Machine-learning estimates, not calculations

| Crystal | Theory | Remark | W_sep [J/m²] |
|---|---|---|---|
| Fm-3m LiF (100) on top of Cmcm TlI (111) | surrogate r²SCAN+rVV10 | - | 0.22 |
| Pm-3m ThTe (110) on top of Pm-3m BaMoO₃ (100) | surrogate r²SCAN+rVV10 | - | 2.28 |
| Fd-3m Si(100) on P63/mmc WS2(0001) | surrogate r²SCAN+rVV10 | - | 0.52 |
| Pt₃Sn (111)/TiB (101) interface | surrogate r²SCAN+rVV10 | this method has passed no lab check, and failed one on pairs that react | 3.63 |
| Pm-3m BaMoO3(110) on Pnma YScO3(100) | surrogate r²SCAN+rVV10 | this method failed a lab check: work of separation | 2.76 |
| Pm-3m HfIr₃ (110) on top of P4₂/mnm MoO₂ (101) | surrogate r²SCAN+rVV10 | - | 3.23 |
| Fm-3m NdS (100) on top of I4/mcm Ni₂B (101) | surrogate r²SCAN+rVV10 | - | 2.48 |
| Fm-3m LaMg3(111) on Pm-3m PrCd(100) | surrogate r²SCAN+rVV10 | - | 1.72 |
| P6₃/mmc Pt₂B (10-10) on top of P-6m2 WN (0001) | surrogate r²SCAN+rVV10 | - | 5.39 |
| Pm-3m NiAl(110) on P63/mmc YSF(10-10) | surrogate r²SCAN+rVV10 | this method failed a lab check: work of separation | 0.55 |
| Pnnm NiSb₂ (010) on top of P6₃mc Ru₇B₃ (10-10) | surrogate r²SCAN+rVV10 | - | 2.54 |
| Im-3m W (110) on top of Fm-3m KCl (110) | surrogate r²SCAN+rVV10 | this method failed a lab check: work of separation | 0.47 |
| Pm-3m HoTl(111) on F-43m HfPdSn(100) | surrogate r²SCAN+rVV10 | this method failed a lab check: work of separation | 2.4 |
| Ag(001) on PbF2(111) (fluorite structure) | surrogate r²SCAN+rVV10 | this method failed a lab check: a work of adhesion's change between two substrates | 0.58 |
| C2/m NbSb₂ (10-1) on top of Fm-3m Cu (110) | surrogate r²SCAN+rVV10 | - | 1.95 |
| P4/mbm Hf₃Ge₂ (110) on top of Fm-3m Pt (111) | surrogate r²SCAN+rVV10 | - | 5.33 |
| Zn (0001)/rutile-structured GeO₂ (110) interface | surrogate r²SCAN+rVV10 | this method failed a lab check: a work of adhesion's change between two substrates | 0.83 |
| Pnma NiSi (001) on top of Pm-3m Ca₃BiN (100) | surrogate r²SCAN+rVV10 | this method failed a lab check: work of separation | 2.26 |
| Immm V₃B₄ (001) on top of Pm-3m Ni₃Ge (111) | surrogate r²SCAN+rVV10 | - | 4.33 |
| P21/m ZrTe3(001) on Fm-3m ErAs(100) | surrogate r²SCAN+rVV10 | - | 0.63 |
| TiN (001)/Si-terminated CoSi (111) interface | surrogate r²SCAN+rVV10 | this method has passed no lab check, and failed one on pairs that react | 1.88 |
| P-3m1 Zr5Te6(11-20) on P4/nmm TaMoN(001) | surrogate r²SCAN+rVV10 | - | 1.58 |
| Fm-3m YB₁₂ (111) on top of Pnnm PtGe₂ (101) | surrogate r²SCAN+rVV10 | - | 2.45 |
| P4₂/nmc ZrO₂ (100) on top of F-43m ZnS (110) | surrogate r²SCAN+rVV10 | - | 0.66 |
| I4/mmm In (101) on top of Pnma LaAsTe (001) | surrogate r²SCAN+rVV10 | this method failed a lab check: work of separation | 0.85 |
| Pd (001)/LiCl (001) interface | surrogate r²SCAN+rVV10 | this method failed a lab check: a work of adhesion's change between two substrates | 0.61 |
| P4₂/mnm MoO₂ (001) on top of Pnma SrY₂O₄ (001) | surrogate r²SCAN+rVV10 | this method failed a lab check: work of separation | 1.9 |
| Pnma Sr₂Ge (100) on top of P6₃mc BeO (0001)A | surrogate r²SCAN+rVV10 | - | 1.3 |
| Im-3m V (100) on top of Pm-3m RbGeI₃ (100) | surrogate r²SCAN+rVV10 | this method failed a lab check: work of separation | 1.58 |
| Pmc21 ScAlN2(110) [wurtzite (10-10)] on P21/c Ba3P14(010) | surrogate r²SCAN+rVV10 | - | 0.85 |
| P6/mmm SrAg₅ (0001) on top of Pm-3m NiAl (110) | surrogate r²SCAN+rVV10 | - | 2.2 |
| P4/mmm TiAlN2(001) [rock salt (100)] on P2/c ScNbO4(110) | surrogate r²SCAN+rVV10 | this method failed a lab check: work of separation | 1.86 |